Estimates, from a fitted model

compound | ML-estimated temperature of fusion [K]
CsPd 802
Eu₂SiSe₅ 1396
TiGaZr 1819
Cs2Co5Ag4Ge2S12 1186
Hf₀.₁₇Zr₀.₈₃ 1929
Ca₀.₂₆Sr₀.₇₄F₂ 1591
K₂SeI₆ 658
F₂ 78.0
NdHo₄Ge₇Ru₃ 1686
Mg₂Mn 1108
CaEu₂P₂ (#14) 1805
NbGe 1976
HfAu2 2014
Na₃GaN₂ 1077
MgAg2SnSe4 (I-42m) 1116
Cs₂Ge(SbS₃)₂ (#147) 841
Ti₀.₈Cr₀.₂C₀.₉₄ 2822
LuO₂ 2381
GeMoP₃O₁₁ 1101
Pr₃Tl₅ 1355
FeCo3AsO7 1524
Zr₃AsPb₂ 1745
TiNi₂ 1535
Cs₃Hg₂Cl₇ 610